Approximate values: calculated results with some random noise added.

The approximate HSE06 with spin–orbit coupling functional places the valence band discontinuity ΔE_v (positive if higher in the first layer) for the junction between InP and In0.9375Al0.0625As0.375P0.625 grown on InP(001) at about -0.41 eV.
The approximate HSE06 with spin–orbit coupling functional places the valence band discontinuity ΔE_v (positive if higher in the first layer) for the junction between GaSb and Al0.5Ga0.5As0.125Sb0.875 grown on GaSb(001) at about 0.24 eV.
Next is the junction between Ga0.75In0.25P and Ga0.9375Al0.0625As grown on GaAs(001), where approximate HSE06 with spin–orbit coupling puts the valence band discontinuity ΔE_v (positive if higher in the first layer) at about -0.5 eV.
The value we adopt for the approximate HSE06 with spin–orbit coupling valence band discontinuity ΔE_v (positive if higher in the first layer) of the junction between Ge0.8125Si0.1875 and Ge grown on Si0.25Ge0.75(001) is -0.17 eV.
For Ge/Si0.15625Ge0.78125Sn0.0625 on Ge(001), the valence band discontinuity ΔE_v (positive if higher in the first layer) expected from approximate HSE06 with spin–orbit coupling is about 0.1 eV.
The approximate HSE06 with spin–orbit coupling functional places the valence band discontinuity ΔE_v (positive if higher in the first layer) for the junction between Ge0.53125Si0.46875 and Ge0.03125Si0.96875 grown on Si0.75Ge0.25(001) at 0.4 eV.
Approximate HSE06 with spin–orbit coupling | the junction between Ga0.125Al0.875Sb and Al0.625In0.375Sb grown on GaSb(001) | valence band discontinuity ΔE_v (positive if higher in the first layer) | -0.55 eV
Property: valence band discontinuity ΔE_v (positive if higher in the first layer); system: the junction between Si0.3125Ge0.625Sn0.0625 and Ge grown on Ge(001); approximate HSE06 with spin–orbit coupling value: about -0.23 eV.
Modelling the junction between Zn0.375Cd0.625S0.6875Te0.3125 and InP grown on InP(110) with approximate HSE06 with spin–orbit coupling, one finds that the valence band discontinuity ΔE_v (positive if higher in the first layer) is about -0.03 eV.
If you need the valence band discontinuity ΔE_v (positive if higher in the first layer) for the junction between MgSe and In0.9375Al0.0625As0.6875P0.3125 grown on MgSe(110), approximate HSE06 with spin–orbit coupling gives about -1.74 eV.
